Estimates, from a fitted model

Columns: ML-estimated elastic stiffness constant C33 [GPa]; ML-estimated Debye θ [K]; ML-estimated linear thermal expansion coefficient [10⁻⁶/K]; ML-estimated average volume per atom [Å³ per atom]
CdGd5 (P4/mmm) = 67, 173, 12.7, 31
F7Na3S = 50, 291, 32.4, 13.7
FeO6Tb3 = 266, 427, 8.5, 13.5
MgP2 = 86, 412, 4.2, 22
Cd0.0688Co0.7912Te = 122, 232, 14.4, 21
O4PtZr = 386, 458, 4.2, 11.4
VGe = 275, 480, 11.9, 14.5
Mn0.98Mg0.01Ca0.01Ti0.92Zr0.08O3 = 253, 570, 9.1, 10.8
NaErF4 = 143, 360, 17.3, 12.6
ClCuF = 37.3, 241, 19.2, 16.5
Fe0.982Zn0.018O2H2 = 70, 444, 16.3, 8.2
AlSe = 32.2, 243, 10.2, 24
Cu2Mo = 319, 390, 11.1, 13.0
CCrO3 = 159, 650, 10.1, 9.4
HfCd2 = 152, 217, 13.8, 21
F2 = 11.0, 157, 44.1, 15.2
NbSb = 207, 341, 8.6, 21
Al0.74Sc0.26N = 268, 796, 4.7, 11.1
GaO2 = 317, 580, 6.8, 10.3
Al2F28Ga3ScSr5 = 123, 375, 15.3, 12.9
Ba0.88Sr0.12LaMn2O6 = 295, 469, 11.6, 11.9
F14Pd4Sr3 = 110, 290, 13.1, 15.1